formula & symmetry & theory & universal anisotropy \\
\hline
Sr$_2$CuPO & P2$_1$/m & ML-r2SCAN+rVV10 & 0.33 \\
Mg$_3$Pd$_2$Ir$_4$ & C2/m & ML-r²SCAN & 0.79 \\
PbInMoF$_6$ & P312 & ML-r2SCAN+U & 3.1 \\
AcInO$_3$ & P6$_3$cm & ML-r²SCAN & 0.170 \\
Zr$_2$MnPt & P4/mmm & ML-r²SCAN & 0.62 \\
Ni$_2$ZnTe & P-6m2 & ML-r²SCAN & 0.94 \\
Zr$_4$As$_7$Pt$_4$ & Cmc2$_1$ & ML-r²SCAN & 0.258 \\
anti-bixbyite magnesium nitride & - & ML-r²SCAN & 0.090 \\
Ba$_2$Zn$_4$InGa$_3$ & P-4m2 & ML-r²SCAN & 0.33 \\
Ho$_4$Ru$_7$Ge$_6$ & Im-3m & ML-r²SCAN & 0.060 \\
Ta$_5$Mn & C2/m & ML-r²SCAN & 0.099 \\
PrRhSi2 & Cmcm & ML-r²SCAN & 0.227 \\